Estimates, from a fitted model

compound | ML-estimated stiffness coefficient C12 [GPa]
Sn0.09In0.91, 36.3
Rh2Bi, 140
Mg0.98Fe0.02O2H2, 43.4
Au2S3, 25.2
PrSn2, 42.5
SrGaAg4Sb3, 45.0